# Neural-network predictions for possibly hypothetical materials (not first-principles results)

According to ML-DFT-r2SCAN, Pt2Pd (Cmcm) has an estimated band gap of 0.00 eV.